Q: What does ML-DFT-r2SCAN give for Y6InGaRu4 (R-3m, #166)?
A: The reflectance (650 nm) is 49.8 %.

Q: What does ML-DFT-r2SCAN give for Ca3RhTi2O9 (P4/mmm)?
A: The permittivity at 633 nm (ε1) is 7.1.

Q: What does ML-DFT-r2SCAN give for a KAlSiO4(10-10) slab (P63, #173)?
A: The estimated gap at face is 2.96 eV.

Task: estimate the ML-DFT-r2SCAN result for RbScPtBr2F4 (P21, #4).
Answer: estimated least direct gap slope with log volume 0.41 eV

Task: estimate the ML-r2SCAN+rVV10 result for GeAsP (Pm, #6).
Answer: estimated gap slope with log volume 1.66 eV

Task: estimate the ML-DFT-r2SCAN result for RaLaCuO2(BO3) (P4bm, #100) (at a temperature of 300 K).
Answer: heat capacity weighted anharmonic linewidth percent of frequency 3.75

Q: What does ML-r2SCAN+U give for BaCa8Mg7Ni8F48 (P-31c, #163) (at a temperature of 300 K)?
A: The tunnelling percent of conductivity is 23.3.

Task: estimate the ML-r2SCAN+rVV10 result for BaRaSrCaSe4 (P1, #1) (at a temperature of 300 K).
Answer: lattice thermal conductivity 2.28 W/(m K)

Q: What does ML-DFT-r2SCAN give for SrMn6Si6 (P6/mmm, #191)?
A: The longitudinal sound speed is 6.99 km/s.

Task: estimate the ML-DFT-r2SCAN result for BaAu2Al2 (P21/m).
Answer: absorption of a small sphere in water (400 to 700 nm) 24.2 μm²/μm³

Task: estimate the ML-DFT-r2SCAN result for Pd2AgHg (Amm2, #38).
Answer: mean sound speed 1.92 km/s

Task: estimate the ML-DFT-r2SCAN result for HfPt7Ge2 (I4/mmm, #139).
Answer: elastic constant (C12) 194 GPa

Task: estimate the ML-r2SCAN+rVV10 result for a RuSi(110)/PbZrO3(001) stack.
Answer: interface dipole 2.08 eV

Task: estimate the ML-r2SCAN+rVV10 result for YSi(111) covered by Pt(111) (remark: this method failed a lab check).
Answer: contact angle 11 degrees

Task: estimate the ML-r2SCAN+U and PBEsol+U result for Zn2YS3 (Cc, #9).
Answer: largest longitudinal e 0.57 C/m²

Q: What does ML-DFT-r2SCAN give for VCrPd2Ru3Pt3 (P-4m2, #115)?
A: The net moment is 0.001 μB per atom.

Q: What does ML-r2SCAN+rVV10 give for amorphous Ca55Al38B7 oxide (remark: a learned potential made the glass)?
A: The mean coordination of the cations is 4.99.

Q: What does ML-r2SCAN+rVV10 give for NSb3O7 (P-1, #2)?
A: The estimated least direct gap is 2.39 eV.

Q: What does ML-DFT-r2SCAN give for TiPd3Au4 (I-4)?
A: The reflectance (550 nm) is 64.3 %.

Q: What does ML-r2SCAN+U give for BeGeO2 (P1, #1)?
A: The elastic constant (C33) is 158 GPa.

Q: What does ML-DFT-r2SCAN give for La2Rh4PtAs3 (P-4m2, #115)?
A: The estimated band gap with spin-orbit coupling is 0.00 eV.

Q: What does ML-DFT-r2SCAN give for ErPdTl (P-62m, #189)?
A: The wavelength (dip in reflectance) is 467 nm.

Task: estimate the ML-DFT-r2SCAN result for Ti2CrB2 (P4/mbm, #127).
Answer: daylight through a 10 nm film 19.7 %

Task: estimate the ML-DFT-r2SCAN result for Zn14Fe7Ag31Sn7Pt (P-1, #2).
Answer: elastic constant (C12) 78 GPa